{"compound": "FeRuS₆Sr", "space_group": "P312, #149", "system": "300 K", "method": "ML-r2SCAN+U", "wavenumber below which vibrational modes carry 90% of the heat current [1/cm]": 149}
{"compound": "Co₃La₄O₁₂Zr", "space_group": "P1̄, #2", "system": "300 K", "method": "ML-r2SCAN+U", "wavenumber below which vibrational modes carry 90% of the heat current [1/cm]": 216}
{"compound": "As₇CrEr₇O₂₄Sr₂₁", "space_group": "P6₃/mmc, #194", "system": "300 K", "method": "ML-DFT-r2SCAN", "wavenumber below which vibrational modes carry 90% of the heat current [1/cm]": 173}
{"compound": "La2PtO4", "space_group": "Pbam", "system": "at 300 K", "method": "ML-DFT-r2SCAN", "wavenumber below which vibrational modes carry 90% of the heat current [1/cm]": 203}
{"compound": "O₆Pb₂RbSc", "space_group": "C2/c, #15", "system": "300 K", "method": "ML-DFT-r2SCAN", "wavenumber below which vibrational modes carry 90% of the heat current [1/cm]": 178}
{"compound": "Nb₂O₆Te", "space_group": "Pnnm, #58", "system": "300 K", "method": "ML-DFT-r2SCAN", "wavenumber below which vibrational modes carry 90% of the heat current [1/cm]": 241}
{"compound": "CaO₄Zn₂", "space_group": "P2/c, #13", "system": "300 K", "method": "ML-r2SCAN+U", "wavenumber below which vibrational modes carry 90% of the heat current [1/cm]": 161}
{"compound": "IrLi₂Mg₆O₁₄", "space_group": "C2/c, #15", "system": "300 K", "method": "ML-DFT-r2SCAN", "wavenumber below which vibrational modes carry 90% of the heat current [1/cm]": 186}
{"compound": "Ca2Ni9O13", "space_group": "C2/m", "system": "at 300 K", "method": "ML-r2SCAN+U", "wavenumber below which vibrational modes carry 90% of the heat current [1/cm]": 196}
{"compound": "BaLa₂Se₄", "space_group": "Fd3̄m, #227", "system": "300 K", "method": "ML-r2SCAN+rVV10", "wavenumber below which vibrational modes carry 90% of the heat current [1/cm]": 87}
{"compound": "ordered BaS₀.₇₅Se₀.₂₅", "space_group": "Pmmm, #47", "system": "300 K", "method": "ML-r2SCAN+rVV10", "wavenumber below which vibrational modes carry 90% of the heat current [1/cm]": 88}
{"compound": "H₄NO₃V", "space_group": "Pbcm, #57", "system": "300 K", "method": "ML-r2SCAN+rVV10", "wavenumber below which vibrational modes carry 90% of the heat current [1/cm]": 232}
{"compound": "As₂MoO₈", "space_group": "C2/m, #12", "system": "300 K", "method": "ML-r2SCAN+rVV10", "wavenumber below which vibrational modes carry 90% of the heat current [1/cm]": 243}
{"compound": "ordered Hf₀.₆Zr₀.₄O₂", "space_group": "P3̄m1, #164", "system": "300 K", "method": "ML-r2SCAN+rVV10", "wavenumber below which vibrational modes carry 90% of the heat current [1/cm]": 333}
{"compound": "F₆K₄V", "space_group": "R3̄c, #167", "system": "300 K", "method": "ML-r2SCAN+U", "wavenumber below which vibrational modes carry 90% of the heat current [1/cm]": 153}
{"compound": "Ca₂LaO₅Y", "space_group": "C2/m, #12", "system": "300 K", "method": "ML-DFT-r2SCAN", "wavenumber below which vibrational modes carry 90% of the heat current [1/cm]": 248}
{"compound": "AsFeP", "space_group": "P2₁/c, #14", "system": "300 K", "method": "ML-DFT-r2SCAN", "wavenumber below which vibrational modes carry 90% of the heat current [1/cm]": 236}
{"compound": "Al₂O₄Pb", "space_group": "Ama2, #40", "system": "300 K", "method": "ML-DFT-r2SCAN", "wavenumber below which vibrational modes carry 90% of the heat current [1/cm]": 446}
{"compound": "P₂S₃Sc₂SeTe₄", "space_group": "P1̄, #2", "system": "300 K", "method": "ML-r2SCAN+rVV10", "wavenumber below which vibrational modes carry 90% of the heat current [1/cm]": 108}
{"compound": "AsCoMg₂O₆", "space_group": "P2₁, #4", "system": "300 K", "method": "ML-r2SCAN+U", "wavenumber below which vibrational modes carry 90% of the heat current [1/cm]": 209}
{"compound": "Li₂MgSi", "space_group": "P4̄3m, #215", "system": "300 K", "method": "ML-DFT-r2SCAN", "wavenumber below which vibrational modes carry 90% of the heat current [1/cm]": 211}
{"compound": "MnPH", "space_group": "P-1", "system": "at 300 K", "method": "ML-DFT-r2SCAN", "wavenumber below which vibrational modes carry 90% of the heat current [1/cm]": 136}
{"compound": "Ni₃O₁₅S₃Sb₂", "space_group": "Cmcm, #63", "system": "300 K", "method": "ML-r2SCAN+U", "wavenumber below which vibrational modes carry 90% of the heat current [1/cm]": 193}
{"compound": "BaCa₂CuF₈", "space_group": "P1̄, #2", "system": "300 K", "method": "ML-DFT-r2SCAN", "wavenumber below which vibrational modes carry 90% of the heat current [1/cm]": 231}